At the ML-r²SCAN level, the AlLa2N5W(110) surface (#107) shows a surface energy of 1.22 J m-2. According to ML-r2SCAN+rVV10 with HSE06 band edges, a NdSe(100)/CaH2(001) stack, fit 3 (remark: this method failed a lab check; 4f levels left out) has an n-type Schottky barrier height of 0.84 eV. At the ML-r²SCAN level, Ba4HfO4S4Ti (#65) shows a formation energy per atom of -2.83 eV/atom. At the ML model of a dielectric-dependent hybrid + spin-orbit coupling level, a Ca0.5Pb0.5HfO3/AgNbO3 heterostructure grown on SrTiO3(001) (remark: this method failed a lab check) shows a VBO (Ca0.5Pb0.5HfO3 relative to AgNbO3) of 0.35 eV. According to ML-r2SCAN+D3, a-Te62Ge23Si15 (remark: a learned potential made the glass) has a formation energy E_f of 0.05 eV/atom. According to ML-r²SCAN, Si(111) with a PdH overlayer has a specific interfacial energy of -1.09 J m-2. At the ML-r²SCAN level, HLaS (#187) shows a conduction-band effective mass of 0.44 m_0. According to ML-r²SCAN, BeTe2Zn (#115) has an ε(0) of 9.4. At the ML-r²SCAN level, one chromium and one silicon atom with their lattice sites swapped in CrHfSi2 (#55) (charge: 0) shows a defect formation energy E_form of a closely spaced antisite pair of 2.06 eV. According to ML-r2SCAN+rVV10 with HSE06 band edges, a ZrGe2(010)/CdSiAs2(110) stack (remark: this method failed a lab check) has an n-type Schottky barrier height of 0.76 eV. According to ML-r2SCAN+rVV10 with HSE06 band edges, CsF(110)/BaAgSb(10-10) has a VBO (CsF relative to BaAgSb) of -5.28 eV. At the ML-r2SCAN+rVV10 level, amorphous As26Zn23Se51 (remark: a learned potential made the glass) shows a ΔE_f of -0.29 eV/atom. According to ML-r²SCAN, SrHo2O4 (Pnma) has a formation energy per atom of -3.68 eV/atom. At the ML-r²SCAN level, a neutral Sc vacancy in Sc7Si8Al5 (R3m) (Sc-rich) shows a formation enthalpy of 2.65 eV. According to ML-r2SCAN with hybrid band edges, an amorphous Dy0.6Ba0.4O1.3/GaN gate stack (remark: a learned potential made the glass; this method failed a lab check; 4f levels left out) has a CBO (Dy0.6Ba0.4O1.3 relative to GaN) of 1.27 eV. According to ML-r2SCAN+rVV10 with HSE06 band edges, a FePt(100)/Bi4Si3O12(100) stack (remark: this method failed a lab check) has an n-type Schottky barrier height of 2.30 eV. According to ML-r2SCAN+rVV10 with HSE06 band edges, CrGeTe3(0001)/NiSi3P4(101) has a VBO (CrGeTe3 relative to NiSi3P4) of 0.05 eV. According to ML-r²SCAN, Ge4La2MnPd3 (#115) has a plasma frequency of 3.26 eV. According to ML-r2SCAN+rVV10, InSe3Si3Te4W (#55) has an effective hole mass of 1.82 m_0. At the ML-r²SCAN level, BaIn2Pt (#63) shows an intrinsic resistivity at 300 K of 30.0 μΩ cm. At the ML-HSE06 level, Zn4Y6O13 (I-43m) shows an ion-clamped dielectric constant of 3.55. According to ML-r2SCAN+rVV10, Nb4O5(100)/Ba3V2O8(01-12) (remark: this method failed a lab check) has an interfacial work of separation of 1.59 J m-2. At the ML model of the study of adsorption in HSE06+D4 (starting from r2SCAN's structures) level, the Al2SbSe(10-14) surface (#160) shows a H adsorption energy (HSE06+D4) of -0.34 eV. At the ML-r2SCAN+rVV10 with HSE06 band edges level, a Ti2AlN(0001)/Be2C(111) stack (remark: this method failed a lab check) shows an n-type Schottky barrier height of 0.95 eV. At the ML-RPBE level, the L21 Rh2SnTi(211) surface shows a ΔE_ads(OH) at the RPBE level of -1.01 eV. According to ML-r2SCANh, BeF6Li4 (#2) has a formation energy per atom of -3.31 eV/atom. At the ML-DD-RSH-CAM with spin-orbit coupling level, barium tungsten oxide (#88) shows a predicted E_gap of 8.30 eV. At the ML-r2SCAN+rVV10 level, dirubidium sulfide (#225) shows a formation energy per atom of -1.22 eV/atom. At the ML-HSE06 with spin-orbit coupling where it matters, over all directions level, B2N8Zn9 (#198) shows a conduction-band effective mass of 0.241 m_0. According to ML-r2SCAN+rVV10, the scandium pyrosilicate(010) surface (#62) has an IP of 6.85 eV. At the ML-r²SCAN level, amorphous S65Ta27Al8 oxynitride with 30% N (remark: a learned potential made the glass) shows a formation energy E_f of -1.92 eV/atom. According to ML-r²SCAN, the BiCO3(11-20) surface (#160) (from the bulk band edges) has an IP of 5.88 eV.